| Crystal | Symmetry | Case | Method | Remark | Result |
|---|---|---|---|---|---|
| melt-quenched amorphous zirconium hafnium yttrium oxynitride (Hf/(Zr+Hf+Y) = 0.4, Y/(Zr+Hf+Y) = 0.06, N/(N+O) = 0.25) | - | - | ML-r²SCAN+rVV10 | a learned potential made the glass | density 7.2 g/cm³ |
| Ba6Hf3S13 | P2 | - | ML-r²SCAN+rVV10 | - | hole mass 1.6 m_e |
| melt-quenched amorphous Se-In (25 at.% In, balance Se) | - | - | ML-r²SCAN+rVV10 | a learned potential made the glass | formation energy -0.3 eV/atom |
| Cu2AgP2 | R-3m | - | ML-r²SCAN+rVV10 | - | energy of formation 0.0 eV per atom |
| EuNbV6O19 | C2/m | - | ML-r²SCAN | - | bulk modulus 45 GPa |
| CaCd3Se3O | Pmn21 | Li on Cd's site, in the growth that favours it most | ML-r²SCAN+rVV10 with HSE06 band edges | further charges may be stable | formation energy with Fermi level in mid gap 1.0 eV |
| ScSi on InAs(001) | - | - | ML-r²SCAN | - | interface energy -0.2 J/m² |
| Na6Al3Co3Sb4As4 | Cm | neutral Al vacancy (VAl), Al-rich chemical potentials | ML-r²SCAN | - | defect formation energy 2.0 eV |